crystal, symmetry, functional, formation energy [eV per atom]
trigonal BaCaTe2Se6, P-3m1, ML-r²SCAN+rVV10, -0.87